Rough figures, taken from calculations and perturbed at random

* wurtzite GaN, complex of a C atom occupying a Ga site and a Sc_Ga substitution: approximate HSE06 stabilization energy of the pair in C_Ga(+1) + Sc_Ga(0) + e⁻ → C_Ga–Sc_Ga(0) 0.97 eV